# Neural-network predictions for known or invented materials

* bilayer CrCu2S4: ML-r2SCAN+rVV10 (remark: this method failed a lab check) work of adhesion (Wad) 0.321 J m-2
* CoNiSe₄ homobilayer: ML-r2SCAN+rVV10 (remark: this method failed a lab check) work of adhesion (Wad) 0.686 J m-2
* NbNi₂I₃ homobilayer: ML-r2SCAN+rVV10 (remark: this method failed a lab check) work of adhesion (Wad) 0.280 J m-2
* bilayer TaTe4Br: ML-r2SCAN+rVV10 (remark: this method failed a lab check) work of adhesion (Wad) 0.300 J m-2
* Mg₃Si₄O₁₀(OH)₂ homobilayer: ML-r2SCAN+rVV10 (remark: this method failed a lab check) work of adhesion (Wad) 0.247 J m-2
* bilayer HfNI: ML-r2SCAN+rVV10 (remark: this method failed a lab check) work of adhesion (Wad) 0.277 J m-2
* GaSnS homobilayer: ML-r2SCAN+rVV10 (remark: this method failed a lab check) work of adhesion (Wad) 0.275 J m-2
* GaSiTe homobilayer: ML-r2SCAN+rVV10 (remark: this method failed a lab check) work of adhesion (Wad) 0.255 J m-2
* InSb₂S₄Cl homobilayer: ML-r2SCAN+rVV10 (remark: this method failed a lab check) work of adhesion (Wad) 0.412 J m-2
* ScI₂ homobilayer: ML-r2SCAN+rVV10 (remark: this method failed a lab check) work of adhesion (Wad) 0.212 J m-2
* ScSiTe₃ homobilayer: ML-r2SCAN+rVV10 (remark: this method failed a lab check) work of adhesion (Wad) 0.267 J m-2
* bilayer SnBi2Te4: ML-r2SCAN+rVV10 (remark: this method failed a lab check) work of adhesion (Wad) 0.310 J m-2
* bilayer ZrNI (group 59): ML-r2SCAN+rVV10 (remark: this method failed a lab check) work of adhesion (Wad) 0.261 J m-2
* KF(H₂O)₂ homobilayer: ML-r2SCAN+rVV10 (remark: this method failed a lab check) work of adhesion (Wad) 0.563 J m-2
* VPS₃ homobilayer: ML-r2SCAN+rVV10 (remark: this method failed a lab check) work of adhesion (Wad) 0.264 J m-2
* PtHgS homobilayer: ML-r2SCAN+rVV10 (remark: this method failed a lab check) work of adhesion (Wad) 0.476 J m-2